ScB (R-3m), (0001) surface by ML-BEEF-vdW, on RPBE's structures → BEEF-vdW-computed energy of adsorption for OH -2.69 eV